Output of a DFT surrogate for known or invented materials.

- glassy (Y2O3)0.449(TiO2)0.551: ML-r2SCAN with HSE06's shift (remark: a learned potential made the glass; this method failed a lab check) estimated Tauc optical gap 4.5 eV
- glassy (Ga2O3)0.423(ZrO2)0.462(B2O3)0.115: ML-r2SCAN with HSE06's shift (remark: a learned potential made the glass; this method failed a lab check) estimated Tauc optical gap 4.9 eV
- amorphous B33Si32Zr18La17 oxynitride with 20% N: ML-r2SCAN with HSE06's shift (remark: a learned potential made the glass; this method failed a lab check) estimated Tauc optical gap 4.5 eV
- glassy Al6Ga5As5Se84 (at.%): ML-r2SCAN with HSE06's shift (remark: a learned potential made the glass; this method failed a lab check) estimated Tauc optical gap 1.4 eV
- glassy Ge46Si34Te20 (at.%): ML-r2SCAN with HSE06's shift (remark: a learned potential made the glass; this method failed a lab check) estimated Tauc optical gap 0.6 eV
- glassy (Ta2O5)0.653(PbO)0.215(TiO2)0.132: ML-r2SCAN with HSE06's shift (remark: a learned potential made the glass; this method failed a lab check) estimated Tauc optical gap 4.4 eV
- melt-quenched amorphous 63SnO$_2$-25SiO$_2$-12ZnO (mol%): ML-r2SCAN with HSE06's shift (remark: a learned potential made the glass; this method failed a lab check) estimated Tauc optical gap 2.8 eV
- glassy (TeO2)0.7(WO3)0.18(HfO2)0.12: ML-r2SCAN with HSE06's shift (remark: a learned potential made the glass; this method failed a lab check) estimated Tauc optical gap 3.6 eV